Estimated by a model fitted to DFT

Formula  Space group  System  Theory  Result
4H-CSi  -  C-site Sc paired with Si-site vanadium  surrogate HSE06  association energy for Fermi level at the conduction band minimum (energy released on pairing) 0 eV
α-quartz SiO2  P3221  Fe_i-Li_i complex  ML-predicted HSE06  binding energy for all-neutral constituents 1.2 eV
β-Si3N4  -  first-neighbour pair formed by Ba on the Si sublattice and the N vacancy  ML-estimated HSE06  binding energy for E_F pinned at the valence band's top 3.27 eV
monoclinic ZrO2  P21/c  As_Zr substitution beside an As atom occupying an O site  estimated HSE06  pair binding energy (As_O(+1) + As_Zr(+1) → As_O–As_Zr(+2)) 1.51 eV
2H-MoS2  P63/mmc  B on Mo's site next to N on S's site  ML-HSE06  stabilization energy of the pair in B_Mo(0) + N_S(0) → B_Mo–N_S(0) 0.38 eV
wurtzite GaN  -  C on N's site next to interstitial F  ML-estimated HSE06  energy lowering upon pairing, C_N(0) + F_i(0) → C_N–F_i(0) 1.78 eV
bixbyite In2O3  -  Na_In-Ti_In complex  estimated HSE06  binding energy (attraction positive) for Na_In(0) + Ti_In(+1) → Na_In–Ti_In(+1) 0.45 eV
sapphire (Al2O3)  -  single Si atom replacing O next to Cd on the Al sublattice  ML-HSE06  binding energy (positive if they attract) (Cd_Al(-1) + Si_O(-1) → Cd_Al–Si_O(-2)) -0.03 eV
sphalerite-type CdTe  -  substitutional Na on the Cd sublattice beside Hf at a Cd site  estimated HSE06  energy lowering upon pairing, Hf_Cd(+2) + Na_Cd(-1) → Hf_Cd–Na_Cd(+1) 0.59 eV
β-Ga2O3  -  one As atom in place of a host O atom with one Mo atom in place of a host Ga atom as its nearest neighbour  surrogate HSE06  stabilization energy of the pair in As_O(0) + Mo_Ga(+1) → As_O–Mo_Ga(+1) 1.01 eV
InGaZnO4  P2/m  Na_Ga-Nb_Ga pair, an ordered alloy  estimated HSE06  binding energy (attraction positive) for Na_Ga(-1) + Nb_Ga(+2) → Na_Ga–Nb_Ga(+1) 1.11 eV
rutile SnO2  P42/mnm  Ca_Sn-P_Sn complex  ML-predicted HSE06  neutral binding energy 3.26 eV